Surrogate-model predictions

hexagonal LiPd(10$\bar{1}$1) grown on tetragonal SnO$_{2}$(101) | surrogate r²SCAN+rVV10 (remark: this method failed a lab check: work of separation) | interfacial work of separation: 2.56 J/m²
I41/amd YSi2(001) on Fm-3m NaBr(100) | surrogate r²SCAN+rVV10 (remark: this method failed a lab check: work of separation) | interfacial work of separation: 0.3 J/m²
orthorhombic Cu$_{3}$Al(100) grown on cubic RuAl(110) | surrogate r²SCAN+rVV10 | interfacial work of separation: 3.74 J/m²
P3221 SiO2(10-10) on Fd-3m Lu2Sn2O7(110) | surrogate r²SCAN+rVV10 | interfacial work of separation: 2.12 J/m²
Ce(001) on TiSi2(111) (C49 structure) | surrogate r²SCAN+rVV10 (remark: this method has passed no lab check, and failed one on pairs that react) | interfacial work of separation: 3.01 J/m²
P63/mmc Zr2InN(10-10) on R-3m MgAl2Se4(0001) | surrogate r²SCAN+rVV10 (remark: this method failed a lab check: work of separation) | interfacial work of separation: 0.52 J/m²
orthorhombic Ag$_{2}$SO$_{4}$(011) grown on orthorhombic CaZrO$_{3}$(100) | surrogate r²SCAN+rVV10 | interfacial work of separation: 1.36 J/m²
cubic NbRh$_{3}$(111) grown on tetragonal MoO$_{2}$(100) | surrogate r²SCAN+rVV10 | interfacial work of separation: 2.47 J/m²
cubic LaNi$_{2}$(100) grown on hexagonal BN(0001) | surrogate r²SCAN+rVV10 (remark: this method failed a lab check: work of separation) | interfacial work of separation: 0.6 J/m²
Fm-3m PbF2(110) on Fd-3m Mg2GeO4(110) | surrogate r²SCAN+rVV10 | interfacial work of separation: 1.26 J/m²
P4/mmm NbIr(100) on Pm-3m TiIr3(111) | surrogate r²SCAN+rVV10 | interfacial work of separation: 5.12 J/m²
tetragonal VNi$_{3}$(001) grown on orthorhombic Ni$_{2}$Si(001) | surrogate r²SCAN+rVV10 | interfacial work of separation: 4.78 J/m²
trigonal TiSe$_{2}$(0001) grown on cubic CdS(110) | surrogate r²SCAN+rVV10 (remark: this method failed a lab check: work of separation) | interfacial work of separation: 0.27 J/m²
cubic LaRu$_{2}$(100) grown on cubic ErMg(100) | surrogate r²SCAN+rVV10 | interfacial work of separation: 3.44 J/m²
orthorhombic Nb$_{2}$B$_{3}$(010) grown on cubic CaF$_{2}$(111) | surrogate r²SCAN+rVV10 (remark: this method failed a lab check: work of separation) | interfacial work of separation: 0.89 J/m²
hexagonal MoC(10$\bar{1}$1) grown on cubic Ti$_{3}$AlC(100) | surrogate r²SCAN+rVV10 | interfacial work of separation: 4.02 J/m²